Compound, Space group, System, Theory, Remark, Result
"BaAgP(0001) grown on AlInP2(100) [zincblende (110)], coincidence cell 3", -, -, ML-r²SCAN+rVV10 with HSE06 band edges, -, conduction offset (film less substrate) 0.16 eV
Ru17O18, I41/acd, -, ML-r²SCAN+U, -, elastic constant (C66) 84.7 GPa
orthorhombic Hg2BeSe3, Cmc2_1, "fluorine at the selenium position, optimal growth conditions for forming the defect", ML-r²SCAN with HSE06 band edges, further charges may be stable, formation energy with Fermi level at valence band top (charge +1) 0.58 eV
MnTaS3, P21/m, -, ML-r²SCAN+rVV10, -, universal anisotropy index 1.62
monoclinic Mg6In8Ga16Cu3, Pm, -, ML-r2SCAN, -, sunlight absorbed by an opaque piece 16.7 %
hexagonal AgIn(CO3)2, P6_3/m, -, ML-r²SCAN+rVV10 shifted to the HSE06 gap, -, refractive index at 589 nm 1.76
Ca0.5Bi0.26La0.24O1.25 glass, -, -, ML-r²SCAN+rVV10, a learned potential made the glass, mean coordination of the cations 5.28
orthorhombic Sc6Si7Bi8PdC6, Pmm2, "neutral vacancy on the scandium sublattice, μ_Sc at the Sc-rich limit", ML-r2SCAN, -, change of net moment 0.00 μB